In place of calculations or measurements, all entries below give a machine-learned model's estimate of what the named method would yield. Some random noise has been added.

Applied to germanium containing Mg on the Ge sublattice and the Au_Ge substitutional defect as nearest neighbours, ML-HSE06 gives the pair binding strength (energy by which the neutral pair lies below its separate neutral constituents) as 1.17 eV.
The ML-HSE06 prediction for the neutral-state binding energy of Ge containing substitutional Mn on the Ge site and a single Zn atom replacing Ge as nearest neighbours is about 0.2 eV.
Here the total complex binding energy (summed formation energies of the neutral constituents minus that of the neutral cluster) for the dopant-decorated vacancy N2C2V in germanium is given by ML-HSE06 as about 4.2 eV.
Going by ML-HSE06, the capture energy (drop in energy on adding one neutral interstitial to the neutral cluster) for the defect in Ge made by adding an interstitial Ta atom to a vacancy whose nearest neighbours include four C should be about 5.9 eV.
ML-HSE06 puts the complex binding energy (sum of the two neutral formation energies minus that of the neutral pair) for the nearest-neighbour configuration of interstitial vanadium and interstitial Ru in Ge at 1.94 eV.
